The numbers that follow are not calculations or measurements: all are machine-learned estimates of what the specified method would give. Some random noise has been added.

Estimated relaxed interfacial work of separation for the CuPd(110)-on-PdCoO2(01-12) (delafossite structure) interface carrying H at a coverage of 0.62 ML (remark: this method has passed no lab check, and failed one on pairs that react) (ML-r2SCAN+rVV10): 1.4 J/m².
For Ag(001) on SrMoO3(110) (cubic perovskite structure) with S impurities at 4.5e14 cm⁻² where the two meet (remark: not checked against measurements), the relaxed adhesion energy (work per area to split the interface, minimized over which surface keeps the impurity) expected from ML-r2SCAN is 0.6 J/m².
Note that the ML-HSE06 pair dissociation energy (energy needed to split the neutral pair into isolated neutral defects) for the O monovacancy directly beside H at a site normally held by O in hexagonal La2O3 is about 2.8 eV.
Question: For one La atom in place of a host Si atom in the first coordination shell of a single Si vacancy in silicon, what is the binding energy (separated minus paired, all defects neutral) in ML-HSE06? Answer: 3.69 eV.
ML-r2SCAN+rVV10 | Ru-ended RuSi(111) (caesium chloride structure) coated with TiN(001), with a sheet density of 1.0e15 Cl atoms per cm² at the boundary (remark: this method has passed no lab check, and failed one on pairs that react) | relaxed separation work (lower of the values for leaving the impurity on the film or on the substrate) | about 1.8 J/m²
For reference, the ML-HSE06 pair binding energy for the Si_O substitutional defect and a single C interstitial on neighbouring sites in cuprite Cu2O (remark: all defects neutral) is 1.1 eV.
Property: sequential binding energy (energy with which the preformed neutral cluster holds one further neutral interstitial); system: a dopant-vacancy complex of composition P4V in germanium with interstitial F attached; ML-HSE06 value: 1.1 eV.
The value we adopt for the ML-r2SCAN segregation energy per dopant atom of the Li_i defect at the interface between ZrGe2 and Si(001) (remark: an idealized interface) is -0.7 eV.
Next is Y occupying one Si site directly beside C substituting for Si in Si (Fd-3m), where ML-HSE06 puts the defect-pair binding energy (all species neutral, positive for attraction) at 1.3 eV.
ML-r2SCAN puts the dopant segregation energy (positive if the dopant prefers the semiconductor interior to every interface site) for the Au_i defect located at the Si(111)/HfRh (relaxed from COD 1522742) boundary (remark: an idealized interface) at about -1.9 eV.
